Estimates, from a fitted model

# ML-estimated band gap [eV]; ML-estimated volume per atom V₀ [Å³]; ML-estimated Young's modulus [GPa]; ML-estimated bulk modulus B [GPa]; ML-estimated thermal conductivity k [W/(m K)]
K<sub>2</sub>Ba<sub>3</sub>Mo<sub>3</sub>Se<sub>10</sub> = 1.21, 30, 32.1, 23.4, 0.95
Tb<sub>3</sub>Ta<sub>3</sub>V<sub>2</sub>O<sub>17</sub> = 3.07, 12.9, 152, 136, 2.46
As0.3Ba2.7Sb2S7 = 2.01, 28, 41.3, 30.5, 0.71
Ge<sub>0.85</sub>Sn<sub>0.15</sub> = 0.40, 24, 99, 71, 5.2
In<sub>3</sub>MoO<sub>7</sub> = 2.54, 12.1, 169, 163, 2.72
Nd3CrO6Cl3 = 2.24, 16.4, 91, 87, 1.75
Lu<sub>0.6</sub>Pr<sub>0.4</sub>VO<sub>4</sub> = 3.45, 13.7, 129, 125, 5.9
Bi<sub>0.998</sub>V<sub>0.99</sub>Mo<sub>0.01</sub>O<sub>4</sub> = 2.50, 13.6, 96, 87, 1.92
Li<sub>2</sub>GePbS<sub>3.5</sub>Te<sub>0.5</sub> = 2.04, 22, 47.0, 41.5, 0.88
Na<sub>3</sub>Nb<sub>3</sub>Sn<sub>2</sub>O<sub>13</sub> = 3.70, 12.9, 125, 94, 2.18
EuMg<sub>1.25</sub>Zn<sub>0.75</sub>Bi<sub>2</sub> = 0.15, 30, 54, 36.1, 2.28
F-43m LiZn<sub>0.95</sub>Sn<sub>0.05</sub>P = 1.96, 16.3, 127, 63, 6.2
InSiCuSe<sub>4</sub> = 1.95, 24, 54, 42.9, 1.62
Cs<sub>1.2</sub>Rb<sub>0.8</sub>TeI<sub>6</sub> = 1.47, 44, 14.9, 12.5, 0.420
K0.85Cs0.15Ag3Se2 = 0.96, 24, 32.8, 35.5, 0.317
NaGaSeO = 3.18, 19.5, 53, 45.9, 2.75
Li4Ag3B7Se14 = 2.75, 19.3, 47.1, 47.9, 1.48
Rb<sub>0.92</sub>K<sub>0.08</sub>TcO<sub>4</sub> = 3.62, 18.4, 23.1, 19.2, 1.60
Sn<sub>2</sub>SiO<sub>4</sub> = 2.95, 16.0, 65, 39.1, 2.79
Na2SWO3 = 3.55, 17.2, 40.8, 32.8, 1.61
ZnS<sub>0.62</sub>Se<sub>0.38</sub> = 3.10, 21, 84, 73, 7.9
GaAs0.994O0.006 = 1.35, 23, 110, 74, 27.4
Br<sub>0.04</sub>Cl<sub>0.96</sub> = 3.11, 28, 9.8, 6.6, 1.10
K<sub>0.57</sub>Cs<sub>0.43</sub>PbI<sub>3</sub> = 1.99, 43, 16.9, 12.1, 0.251
ordered In<sub>0.5</sub>Al<sub>0.5</sub>As = 1.56, 25, 86, 68, 8.0
As<sub>4</sub>Se<sub>15</sub>Sn<sub>9</sub> = 0.89, 26, 43.7, 33.6, 0.86
RhF<sub>9</sub>B<sub>4</sub>Cl<sub>3</sub> = 3.58, 15.8, 17.3, 11.2, 1.97
ScBiFe2Se6 = 0.43, 23, 52, 42.0, 1.39
Ge<sub>3</sub>CoAg<sub>2</sub>O<sub>8</sub> = 2.61, 12.3, 99, 119, 2.03
TmP<sub>2</sub>BO<sub>8</sub> = 8.31, 11.5, 129, 99, 4.17
La<sub>2</sub>PCuO<sub>6</sub> = 2.53, 12.9, 126, 116, 2.04
Zn0.85Cu0.15H2O2 = 3.72, 9.3, 57, 49.7, 3.24